Sr4Pu2Rh5 (P-3m1, no. 164) by ML-r2SCAN → ħω_p 2.18 eV
Tl2ZnSnS4 (I-42m, no. 121) by ML-HSE06 with spin-orbit coupling → predicted Eg 1.23 eV